Rough figures, taken from calculations and perturbed at random

crystal; symmetry; system; method; remark; result
monoclinic HfO2; -; Lu-on-Hf substitution immediately neighbouring Nb on the Hf sublattice; approximate HSE06; -; transition level above valence band (-1/-2) 5.19 eV
HfZrO4; Pc; nearest-neighbour pair of a single N atom replacing O and a single N atom replacing O, an ordered alloy; approximate HSE06; -; Fermi-level-dependent binding energy at mid-gap -0.09 eV
hexagonal GaN; -; nearest-neighbor pair of Ge in place of one Ga atom and a Fe_Ga substitution; approximate HSE06; -; (+1/0) level measured from the valence band maximum 2.4 eV
alpha-Al2O3; R-3c; nearest-neighbor pair of a vacant O site and substitutional Mg on the Al sublattice; approximate HSE06; -; binding energy (positive if they attract) (Mg_Al(-1) + v_O(+1) → Mg_Al–v_O(0)) 0.97 eV
h-BN; P63/mmc; Be-on-B substitution paired with Mg occupying one B site at nearest-neighbour distance; approximate HSE06; "Be_B–Mg_B(-1) has rearranged away from the named sites; Be_B–Mg_B(-2) has rearranged away from the named sites"; (-1/-2) level measured from the valence band maximum 2.78 eV
diamond cubic Si; -; Au substituting for Si paired with a N_Si substitution; approximate HSE06; at or just beyond a band edge in HSE06; -1/-2 level relative to the VBM 1.18 eV
wurtzite AlN; P63mc; C_N substitution next to Zr substituting for Al; approximate HSE06; C_N–Zr_Al(+4) may not be converged; position of the +4/+3 level above the VBM -0.01 eV
4H-SiC; -; Mg_Si-O_i pair; approximate HSE06; -; ε(+1/0) above the valence band maximum 0.41 eV
In2O3; Ia-3; Cl_O-V_O pair, q = +3, bixbyite; approximate HSE06; -; long-range migration barrier (in all three dimensions) 2.05 eV